Estimated by a model fitted to DFT

compound & space group & case & functional & remark & result \\
\hline
monoclinic HfO2 & P21/c & nearest-neighbor pair of interstitial Fe and In replacing a Hf atom & ML-HSE06 & shallow levels aren't counted & transition level above valence band (+1/0) 2.63 eV \\
zinc-blende SiC & - & nearest-neighbour pair of substitutional N on the C site and one Bi atom in place of a host C atom & surrogate HSE06 & shallow levels aren't counted & +2/+1 level relative to the VBM 1.7 eV \\
wurtzite AlN & - & O substituting for N paired with Zr in place of one Al atom & ML-estimated HSE06 & shallow levels aren't counted & -1/-2 ionization level above the VBM 5.32 eV \\